Neural-network predictions for real and hypothetical materials (not calculations):

## Cmcm Sr2Ta2O7(010) on Cmcm CaPtO3(110)
ML-r²SCAN+rVV10 results
remark: this method failed a lab check
work of separation: 1.41 J/m²

## In₂SnTe in I4̄2d
ML-r²SCAN, quasi-harmonic to first order results
mean linear thermal expansion at 300 K by r2SCAN: 7.4 10⁻⁶/K

## Be₂IrPtO₂ in C2/m
ML-r²SCAN results
formation energy: -1.60 eV per atom

## BaAlNiSn₂Sb₂Pd in P4/nmm
ML-PBEsol with spin–orbit coupling results
phonon-limited resistivity at 300 K: 28.0 μΩ cm

## K4ThO4 in C2/m
ML-r²SCAN results
remark: without LO-TO splitting
highest zone-center phonon: 515 cm⁻¹

## TaMo₂O₆ in P4₂nm, (110) surface plane, from the bulk band edges
ML-HSE06 results
ionization energy: 5.98 eV

## single-layer ZrSe₃ on a Pt₃Sn(111) electrode
ML-r²SCAN+rVV10 with HSE06 band edges results
remark: this method failed a lab check
electron barrier: 0.29 eV

## amorphous Al44N42H14 at 2.595 g/cm³
ML-r²SCAN results
remark: a learned potential made the glass
static dielectric constant: 7.7

## GaBH₄ in Pmn2₁
ML-r²SCAN results
hole mass: 1.00 m_e

## largely disordered Tl₃W deposited on HfSiO₄, interfacial oxygen 2 nm⁻²
ML-r²SCAN results
remark: a learned potential made the glass
unrelaxed work of separation: 0.90 J/m²

## a-Sn₁₄.₃Ge₁₄.₃Zn₇.₁O₆₄.₃
ML-r²SCAN results
remark: a learned potential made the glass
static dielectric constant: 11.8

## Pa-3 SrN2O6(110) on R-3c AlF3(10-11)
ML-r²SCAN+rVV10 with HSE06 band edges results
valence offset (film less substrate): 2.50 eV

## Pb(001) on TaN-ended Ta2N(10−11) (ε-Fe2N structure)
ML-r²SCAN+rVV10 results
remark: this method failed a lab check
work of separation: 1.33 J/m²

## LiAg3 in P63/mmc, (10-10) surface
ML-r²SCAN results
surface energy: 0.82 J/m²

## defect chalcopyrite ZnIn₂Se₄(100)/cubic CaS(100) heterojunction, coincidence cell 2
ML-r²SCAN+rVV10 with HSE06 band edges results
valence offset (film less substrate): -1.09 eV

## film of HfAl₃ on CdSe(0001)
ML-r²SCAN with HSE06 band edges results
remark: this method failed a lab check
electron barrier: -0.49 eV